Rough figures, taken from calculations and perturbed at random.

The approximate HSE06 number for the segregation energy (from the interior of Si) of Na in an interfacial interstitial site of the Si0.5Ge0.5/Si(001) heterostructure (1.69×10¹⁴ per cm²) (remark: the alloy is an ordered stand-in) is about -0.19 eV.
The approximate r2SCAN functional places the migration barrier (in all three dimensions) for interstitial Ti (Ti_i) diffusion in zinc blende boron nitride (q=+2) at about 0.98 eV.
The value we adopt for the approximate r2SCAN+rVV10 with HSE06 band edges valence offset (film less substrate) of I41/amd TiO2(112) on Cmce Ta3I7(001) is -2.7 eV.
For reference, the approximate dielectric-dependent hybrid + spin-orbit coupling electron barrier from the first layer into the second for the KTaO3–LaLu0.25Al0.75O3 heterointerface on a (001) LaAl0.75Lu0.25O3 substrate (remark: this method failed a lab check: barrier for electrons) is about 2.17 eV.
With the approximate HSE06 functional, the partition energy (inside In0.5Ga0.5As less inside InP) for Se in place of As or P at the interface of In0.5Ga0.5As on InP(001) (1.43×10¹⁴ per cm²) works out to about -0.02 eV.
The approximate HSE06 number for the binding energy (positive if they attract) (between neutral defects) of the W–O complex (W_In–O_i) in bixbyite indium oxide is 3.51 eV.
Turning to In0.4375Al0.5625Sb/In0.4375Ga0.5625Sb on In0.4375Ga0.5625Sb(001), the approximate HSE06 + spin-orbit coupling electron barrier from the first layer into the second amounts to -0.65 eV.
Estimated binding energy (positive if they attract) (between neutral defects) for In on Hf's site next to Zr on Hf's site in monoclinic HfO2 (P21/c) (approximate HSE06): about 0.0 eV.
For the energy relative to the main interface site (in place of As, in the interior of GaAs) of Bi substituting for As or P at the In0.5Ga0.5P/GaAs(001) interface (1.56×10¹⁴ per cm²), approximate r2SCAN yields 0.1 eV.
The entry for the Ge–Ge complex (Ge_Al–Ge_Al) in wurtzite aluminum nitride (P63mc, no. 186) records the approximate HSE06 binding energy (positive if they attract) (between neutral defects) as 1.71 eV.
This section concerns Sb in place of N at the interface of AlN on GaN(0001) (2.85×10¹⁴ per cm²), whose segregation energy (from the interior of AlN) in approximate r2SCAN is about -2.1 eV.
The approximate r2SCAN value of the solute-vacancy binding energy (positive if they attract) for vacancy-mediated Re diffusion on the Ta sublattice in bcc tantalum is about 0.16 eV.
The approximate r2SCAN (Ansatz, on VASP's structure, k points: 4) functional places the segregation energy from the bulk for Ga_Ge at the a-Ti0.33(Si,Ge)0.67/Si0.5Ge0.5 interface (layer 1, site 3, neighbors: 1 Ti + 2 Ge + 1 Si, sample 2) at -0.29 eV.
Here the migration barrier (within the (0 0 1) plane) for Al migration by the vacancy mechanism in SiC (P63mc, 4H, on Si's site, paired with a vacancy of Si, charge -2, unpaired electrons: 3) (remark: The lowest form has the vacancy as far from the guest as the definition allows, so they may repel, and be kept together only by the definition; If the spin changes on the way, to 1 unpaired electrons, the barrier in r2SCAN could be as low as 3.64 eV) is given by approximate r2SCAN as 4.1 eV.
Note that the approximate HSE06 + spin-orbit coupling shift of the electron barrier for S_Si in the film at the a-Ti0.50Si0.50/Si interface (sample 18, site 2, neighbors: 4 Si) is -0.81 eV.
We consider the Sb(01-12)–MoSSe monolayer (Se side down) interface, for which the approximate r2SCAN+rVV10 unrelaxed work of separation is about 0.5 J/m².
The short answer is that the approximate HSE06 binding energy (positive if they attract) (between neutral defects) for the Ag–Na complex (Ag_Zn–Na_Zn) in sphalerite (zinc sulfide) is about 0.7 eV.
When an a-Hf0.6Al0.4O1.8/GaN gate stack (remark: a learned potential made the glass) is treated with approximate r2SCAN with hybrid band edges, the hole barrier is about 1.37 eV.
